Estimated by a model fitted to DFT

ML-estimated r2SCAN+rVV10 run on Fm-3m Co2MnSi(111) on Fd-3m Ge(111) (remark: this method failed a lab check: work of separation) finished: work of interfacial separation = 3.6 J/m²